{"formula": "PdCoZn4", "sg": "Cmcm", "case": "(112) surface", "xc": "ML-DFT-r2SCAN", "work function [eV]": 4.53}
{"formula": "Nb4Co2In5(110)", "sg": "P2/m", "xc": "ML-DFT-r2SCAN", "work function [eV]": 4.40}
{"formula": "SmTeZn(210)", "sg": "Pnma", "xc": "ML-DFT-r2SCAN", "work function [eV]": 3.39}
{"formula": "Ta2Si(103)", "sg": "I4/mcm", "xc": "ML-DFT-r2SCAN", "work function [eV]": 4.18}